Machine-learning estimates, not calculations

Calculations on hexagonal Ru(0001) on top of rhombohedral NaLuS2(0001) with estimated r²SCAN+rVV10 (remark: this method failed a lab check: work of separation) yield a work of separation per unit area of 0.64 J/m^2. With estimated r²SCAN+rVV10, we obtain for monoclinic Ir4Si5(001) on top of cubic Ir(110) a work of separation per unit area of 5.23 J/m^2. With estimated r²SCAN+rVV10, we obtain for cubic YIr2(111) on top of ε-GaSe(0001) (remark: this method failed a lab check: work of separation) a work of separation per unit area of 1.47 J/m^2. With estimated r²SCAN+rVV10, we obtain for Pm-3m CoGa(110) on P63/m PrBr3(10-11) (remark: this method failed a lab check: work of separation) a work of separation per unit area of 0.35 J/m^2. Calculations on tetragonal MgF2(110) on top of foordite SnNb2O6(100) with estimated r²SCAN+rVV10 yield a work of separation per unit area of 0.19 J/m^2. With estimated r²SCAN+rVV10, we obtain for orthorhombic BaTiO3(010) on top of trigonal BiPO4(10-10) a work of separation per unit area of 1.09 J/m^2. With estimated r²SCAN+rVV10, we obtain for cubic Pd13Te3(100) on top of tetragonal KN3(001) (remark: this method failed a lab check: work of separation) a work of separation per unit area of 0.59 J/m^2. With estimated r²SCAN+rVV10, we obtain for TiSi2(010) [Cmcm] on top of cubic LuPd(110) a work of separation per unit area of 2.88 J/m^2. With estimated r²SCAN+rVV10, we obtain for monoclinic Al2O3(100) on top of TiSi2-type RuAl2(001) a work of separation per unit area of 0.4 J/m^2. With estimated r²SCAN+rVV10, we obtain for rhombohedral Pt3Te4(0001) on top of cuprite Cu2O(111) (remark: this method failed a lab check: work of separation) a work of separation per unit area of 0.89 J/m^2. With estimated r²SCAN+rVV10, we obtain for orthorhombic Pb3O4(100) on top of fluorite-type HgF2(111) a work of separation per unit area of 0.81 J/m^2. With estimated r²SCAN+rVV10, we obtain for tetragonal TaAs(001) on top of monoclinic Zn2V2O7(110) (remark: this method failed a lab check: work of separation) a work of separation per unit area of 2.78 J/m^2. With estimated r²SCAN+rVV10, we obtain for hexagonal TaB2(0001) on top of anti-ThCr2Si2-type Gd2BiO2(001) a work of separation per unit area of 3.06 J/m^2. Calculations on cubic LaPd3(100) on top of orthorhombic ZrSi(010) with estimated r²SCAN+rVV10 yield a work of separation per unit area of 3.74 J/m^2. Calculations on NiAl(110) on BeAl2O4(101) (olivine structure) with estimated r²SCAN+rVV10 (remark: this method failed a lab check: a work of adhesion's change between two substrates) yield an interface separation energy of 1.1 J/m^2. Calculations on I4/mmm Mn3Ga(001) on Pm-3m TiRu(100) with estimated r²SCAN+rVV10 yield a work of separation per unit area of 4.21 J/m^2. Calculations on orthorhombic MgB4(101) on top of cubic KCl(100) with estimated r²SCAN+rVV10 yield a work of separation per unit area of 0.58 J/m^2. Calculations on Pm-3m ZrRu(111) on P4/mmm NbIr(110) with estimated r²SCAN+rVV10 yield a work of separation per unit area of 4.96 J/m^2. With estimated r²SCAN+rVV10, we obtain for orthorhombic Ti3B4(001) on top of Chevrel-phase Mo3Te4(10-11) a work of separation per unit area of 2.24 J/m^2. With estimated r²SCAN+rVV10, we obtain for monoclinic PaOBr3(10-1) on top of orthorhombic CaTiO3(100) a work of separation per unit area of 0.67 J/m^2. With estimated r²SCAN+rVV10, we obtain for Pbcn MgTe2O5(001) on Pnma GeS(001) a work of separation per unit area of 0.28 J/m^2. Calculations on Fm-3m HfN(100) on P4/nmm CaHI(001) with estimated r²SCAN+rVV10 (remark: this method failed a lab check: work of separation) yield a work of separation per unit area of 0.47 J/m^2. Calculations on Pm-3n Nb3Au(110) on P63/mmc Ti2GaC(10-10) with estimated r²SCAN+rVV10 yield a work of separation per unit area of 3.41 J/m^2. With estimated r²SCAN+rVV10, we obtain for orthorhombic Y3Ge5(010) on top of NaCl-type ErAs(100) a work of separation per unit area of 1.16 J/m^2.